Estimated by a model fitted to DFT

crystal; space group; case; theory; remark; result
HfZrO4; Pc; Mn on Zr's site next to interstitial Co, an ordered alloy; surrogate HSE06; shallow levels aren't counted; energy of the +5/+4 transition above the valence band top 0.43 eV
SiC; -; diffusing Mn interstitials in the +1 charge state, 4H; ML-estimated r2SCAN; -; kinetic barrier to long-range diffusion 3.34 eV
Ge; -; vacancy-mediated Se_Ge (V_Ge partner) [+2], diamond-cubic; ML-estimated r2SCAN; -; migration energy 1.5 eV
bixbyite Y2O3; -; Zn on Y's site next to a vacancy of Y; ML-estimated HSE06; shallow levels aren't counted; -1/-2 thermodynamic level (from VBM) 2.18 eV
bixbyite Sc2O3; -; vacancy on the Sc site beside substitutional S on the O sublattice; ML-predicted HSE06; shallow levels aren't counted; ε(+2/+1) − E_V 2.08 eV
β-Ga2O3; -; Fe_Ga substitution paired with Hf in place of one Ga atom; ML-predicted HSE06; -; binding energy (positive if they attract) (Fe_Ga(-1) + Hf_Ga(+1) → Fe_Ga–Hf_Ga(0)) 0.61 eV
wurtzite AlN; -; Y_Al-Na_i pair; surrogate HSE06; shallow levels aren't counted; +1/-1 level, VBM-referenced 5.27 eV
beta-Si3N4; -; As on N's site next to Hf on Si's site; estimated HSE06; -; pair binding energy for a Fermi level at the conduction band's bottom 0.54 eV
rutile SnO2; -; nearest-neighbor pair of F at an O site and a B_Sn substitution; surrogate HSE06; shallow levels aren't counted; position of the +1/0 level above the VBM 0.54 eV
In2O3; Ia-3; Pt atom at an interstitial site with charge 0, bixbyite; ML-predicted r2SCAN; -; long-range migration barrier 1.45 eV
ZrO2; -; Fe_i in charge state +4, monoclinic; estimated HSE06; -; migration barrier 2.64 eV
alpha-Al2O3; R-3c; substitutional La on the Al site adjacent to the Re-on-Al substitution; ML-predicted HSE06; -; binding energy (Fermi level at mid-gap) 0.3 eV